Surrogate-model predictions

As(0001) on a KAuO₂(011) substrate
functional: ML-estimated r²SCAN+rVV10
remark: this method failed a lab check: work of separation
work of separation: 0.41 J/m²

Nb₂C(100) on a DyH₂(110) substrate
functional: ML-estimated r²SCAN+rVV10
work of separation: 2.72 J/m²